Properties predicted by machine learning (not first-principles results).

SrTiO3/NaNbO3 on KTa0.75Nb0.25O3(001)
functional: an ML model of a dielectric-dependent hybrid + SOC
remark: this method failed a lab check
hole barrier from the first layer into the second: 0.2 eV

Y3Tm3BN3O6 (#8), (010)-oriented surface, from the bulk band edges
functional: ML-HSE06
remark: 4f levels left out
ionization energy: 4.4 eV

Mg7ZnPb8O24 (#4)
functional: ML-r²SCAN+U
mean electron mass: 0.3 m_e

Ba2Ta2O7 (#227)
functional: ML-HSE06
predicted band gap: 3.1 eV

Na7BiTe2 (#139)
functional: ML-r²SCAN+rVV10
shear modulus: 14 GPa

La5As4I (Immm), (010) surface
functional: ML-r²SCAN+rVV10
surface energy: 0.7 J/m2

amorphous Si–Sn–In–Mg–O (11.1 at.% Si, 10.7 at.% Sn, 8.5 at.% In, 6.7 at.% Mg and 63 at.% O)
functional: ML-r²SCAN with HSE06's shift
remark: a learned potential made the glass; this method failed a lab check
predicted Tauc gap: 3.3 eV

ZrO2 with a RuSb metal gate
functional: ML-r²SCAN
remark: a learned potential made the glass
unrelaxed work of separation: 0.2 J/m²

Na5Li3Br8 (R-3m)
functional: ML-r²SCAN
remark: without LO-TO splitting
top optical phonon: 258 cm-1

BeAl2O4 (100) with a CuAu (101) overlayer
functional: ML-r²SCAN+rVV10
remark: this method failed a lab check
work of separation: 1.4 J/m²

AuCrSe2 (#166)
functional: ML-r²SCAN
electronic permittivity by r2SCAN: 10

ZrO2 with an Al3Si metal gate
functional: ML-r²SCAN
remark: a learned potential made the glass
unrelaxed work of separation: 2.3 J/m²

nickel hexathiohypodiphosphate (NiPS3) (#148)
functional: ML-r²SCAN+rVV10
predicted band gap: 1.6 eV

InAlN2 (Pna21), C on N's site
functional: ML-HSE06
remark: further charges may be stable
transition level above valence band (+1/0): 0.6 eV

SrSc3Cu5F23 (#97)
functional: ML-r²SCAN
remark: without LO-TO splitting
top optical phonon: 587 cm-1

Rh3B2 (#65)
functional: ML-r²SCAN
predicted band gap: 0.0 eV